OsRu on top of amorphous Al$_{2}$O$_{3}$ / ML-DFT (r2SCAN) (remark: a learned potential made the glass) / unrelaxed work of separation 1.7 J/m²
largely disordered Cd on amorphous Al2O3 / ML-DFT (r2SCAN) (remark: a learned potential made the glass) / unrelaxed work of separation 0.6 J/m²
InNi on top of amorphous ZrO$_{2}$ / ML-DFT (r2SCAN) (remark: a learned potential made the glass) / unrelaxed work of separation 0.5 J/m²
InW on top of amorphous HfO$_{2}$ / ML-DFT (r2SCAN) (remark: a learned potential made the glass) / unrelaxed work of separation 0.6 J/m²
CoBi on top of amorphous HfSiO$_{4}$ / ML-DFT (r2SCAN) (remark: a learned potential made the glass) / unrelaxed work of separation 0.1 J/m²
Ti on top of amorphous HfSiO$_{4}$ / ML-DFT (r2SCAN) (remark: a learned potential made the glass) / unrelaxed work of separation 3.3 J/m²
Ta3Au on amorphous SiO2 / ML-DFT (r2SCAN) (remark: a learned potential made the glass) / unrelaxed work of separation 1.2 J/m²
PdTa on top of amorphous ZrO$_{2}$, interfacial oxygen 4.5 nm⁻² / ML-DFT (r2SCAN) (remark: a learned potential made the glass) / unrelaxed work of separation 3.5 J/m²